Estimates, from a fitted model

For each compound: ML-estimated band gap [eV]; ML-estimated highest optical phonon frequency [THz]; ML-estimated volume per atom [Å³]; ML-estimated thermal conductivity [W/mK]
Cl<sub>6</sub>Cs<sub>1.9</sub>FeNaTl<sub>0.1</sub> | 2.19 8.98 28.0 0.95
aluminum gallium nitride Al<sub>0.29</sub>Ga<sub>0.71</sub>N | 4.01 22.4 11.16 33.7
CaTa<sub>0.98</sub>Nb<sub>0.02</sub>NO<sub>2</sub> | 2.38 25.0 12.33 3.84
RbCsS | 3.28 4.92 38.0 0.75
SmFe3Bi4O12 | 2.12 19.8 13.39 1.93
Ge<sub>0.7</sub>Sn<sub>0.3</sub>Se | 1.00 6.53 24.3 0.82
Al2Se2.1S0.9 | 3.40 14.3 24.4 2.02
MgSi<sub>3</sub>Ag<sub>2</sub>Se<sub>8</sub> (space group P2<sub>1</sub>2<sub>1</sub>2<sub>1</sub>) | 2.47 14.6 23.9 0.58
K2MnGe2Se6 | 1.89 9.71 28.7 0.95
CrCl<sub>2.5</sub>O<sub>0.5</sub> | 1.61 19.4 20.3 1.80
In<sub>0.7</sub>Ga<sub>0.3</sub>As<sub>0.56</sub>Sb<sub>0.44</sub> | 0.32 7.12 28.9 4.36
potassium hafnium tungsten oxide K<sub>2</sub>HfWO<sub>6</sub> | 3.40 27.0 13.42 5.5
Ca<sub>6</sub>Eu<sub>4</sub>Cu<sub>3</sub>Te<sub>3</sub>O<sub>24</sub> | 2.55 21.7 12.73 2.81
Pr<sub>2</sub>SnS<sub>3.5</sub>Se<sub>1.5</sub> | 1.33 9.57 23.0 1.00
cesium yttrium copper selenide Cs<sub>2</sub>Y<sub>3</sub>CuSe<sub>6</sub> | 1.82 6.47 28.8 0.99
sodium zirconium nitride Na<sub>2</sub>ZrN<sub>2</sub> | 2.32 16.7 13.71 7.5
Rb<sub>2</sub>Y<sub>2</sub>Zn<sub>2</sub>In<sub>2</sub>S<sub>9</sub> | 3.02 10.9 25.1 1.29
Sn0.5As0.5Se | 0.81 6.24 25.2 1.05
erbium copper aluminum sulfide ErCuAlS<sub>4</sub> | 1.98 12.9 19.90 1.41
Li0.8Na1.2ZnSnS4 | 2.72 12.2 23.2 2.01
Ag<sub>4</sub>SSe | 0.58 8.20 19.83 0.279
Rb<sub>2</sub>Mg(CO<sub>3</sub>)<sub>2</sub> | 6.53 42.1 13.38 2.12
GaAs<sub>2</sub>NO<sub>5</sub> | 4.11 34.5 14.25 2.99
erbium tin selenide Er<sub>2</sub>SnSe<sub>4</sub> | 1.23 5.93 26.5 1.03
Ba0.1Sr0.9Pr2O4 | 4.57 17.2 16.21 1.66
VKSe<sub>6</sub>W | 0.96 11.5 26.8 1.07
Cs<sub>2</sub>Li<sub>0.9</sub>Na<sub>0.1</sub>InCl<sub>6</sub> | 5.15 9.56 28.0 0.66
europium cadmium hafnium sulfide EuCdHfS<sub>4</sub> (space group Ama2) | 2.10 10.5 23.6 1.33
Co<sub>3</sub>Mn<sub>2</sub>Si<sub>4</sub>O<sub>14</sub> | 2.89 30.5 10.50 3.25
CuGaBr4 | 3.47 7.93 29.2 0.91
BaV<sub>1.96</sub>As<sub>0.04</sub>SeO<sub>8</sub> | 2.24 30.1 14.32 1.47
sodium copper tin oxide Na<sub>2</sub>Cu<sub>3</sub>Sn<sub>4</sub>O<sub>12</sub> | 2.46 21.2 11.34 4.28